1. Ba2Ir7RhS16 [P1], native Ba interstitial (Ba(i)): ML-HSE06 hybrid DFT (remark: further charges may be stable) trap level E_t − E_v (+1/0) 1.45 eV
2. Ba2Ca(BO3)2 [C2/m], Al substituting for B (AlB): ML-HSE06 hybrid DFT (remark: further charges may be stable) trap level E_t − E_v (+1/0) 0.73 eV
3. tungsten(VI) dichloride dioxide [Pmc2_1], interstitial H atom (H(i)): ML-HSE06 hybrid DFT (remark: further charges may be stable) trap level E_t − E_v (+1/0) 2.48 eV
4. Ag2In2SeS3 [C2], S on In's site: ML-HSE06 hybrid DFT (remark: further charges may be stable) trap level E_t − E_v (+1/0) 0.39 eV
5. Ga3O3(PO4) [R3m], Mg substituting for Ga (MgGa): ML-r2SCAN with HSE06 band edges (remark: further charges may be stable) trap level E_t − E_v (+1/0) 0.70 eV
6. Sr3Ca3In4As8 [C2/c], As on In's site: ML-r2SCAN with HSE06 band edges (remark: further charges may be stable) trap level E_t − E_v (+1/0) 0.24 eV
7. Pb6GeO8 [P6_3mc], native O interstitial (O(i)): ML-HSE06 hybrid DFT (remark: further charges may be stable) trap level E_t − E_v (+1/0) 0.69 eV
8. NaMgSi3N5 [P2_1], antisite Si on the Na sublattice (SiNa): ML-DD-RSH-CAM (remark: further charges may be stable) trap level E_t − E_v (+1/0) 4.16 eV
9. Na2HgSiTe2S2 [C2], Mg substituting for Na (MgNa): ML-HSE06 hybrid DFT (remark: further charges may be stable) trap level E_t − E_v (+1/0) 1.91 eV
10. LiGeN2 [I-42d], Cr substituting for Li (CrLi): ML-r2SCAN with HSE06 band edges (remark: further charges may be stable) trap level E_t − E_v (+1/0) 2.79 eV
11. Mg2Ti3O8 [P6_3mc], Cl substituting for O (ClO): ML-HSE06 hybrid DFT (remark: further charges may be stable) trap level E_t − E_v (+1/0) 3.74 eV
12. ordered Mg0.5Hg0.5Se [P3m1], interstitial H atom (H(i)): ML-HSE06 hybrid DFT (remark: further charges may be stable) trap level E_t − E_v (+1/0) 1.19 eV